Surrogate-model predictions

## trigonal lanthanum oxide (0001) on a cubic barium selenide (100) substrate
ML-predicted r2SCAN+rVV10 results
work of separation: 0.63 J/m²

## orthorhombic Y4C5(010) on an orthorhombic chrome carbide (001) substrate
ML-predicted r2SCAN+rVV10 results
work of separation: 3.62 J/m²

## hexagonal Ta2GaC(0001) on a tetragonal titanium diantimonide (112) substrate
ML-predicted r2SCAN+rVV10 results
work of separation: 3.67 J/m²

## Sn(100) on NbSi2(0001) (C40 structure)
ML-predicted r2SCAN+rVV10 results
remark: this method has passed no lab check, and failed one on pairs that react
work of separation: 1.86 J/m²

## Fm-3m LaS(100) on R-3m NiCl2(0001)
ML-predicted r2SCAN+rVV10 results
remark: this method failed a lab check: work of separation
work of separation: 0.48 J/m²

## Fd-3m C(110) on I4/mcm RbN3(001)
ML-predicted r2SCAN+rVV10 results
work of separation: 1.28 J/m²

## β′-TaRu(101) on a monoclinic zinc pyrovanadate (110) substrate
ML-predicted r2SCAN+rVV10 results
remark: this method failed a lab check: work of separation
work of separation: 2.46 J/m²

## titanium disilicide (010) (Fddd) on a zinc-blende zinc telluride (111)A substrate
ML-predicted r2SCAN+rVV10 results
remark: this method failed a lab check: work of separation
work of separation: 1.04 J/m²

## P21/m Nb2Se3(10-1) on P42/mnm TaO2(110)
ML-predicted r2SCAN+rVV10 results
work of separation: 0.57 J/m²

## Pt(111) on B-ended MgB2(10−14) (aluminium diboride structure)
ML-predicted r2SCAN+rVV10 results
remark: this method has passed no lab check, and failed one on pairs that react
work of separation: 3.88 J/m²

## cubic platinum diphosphide (100) on an orthorhombic barium zinc fluoride (010) substrate
ML-predicted r2SCAN+rVV10 results
work of separation: 0.44 J/m²

## bcc niobium(110) on a cubic SrPd2(111) substrate
ML-predicted r2SCAN+rVV10 results
work of separation: 2.39 J/m²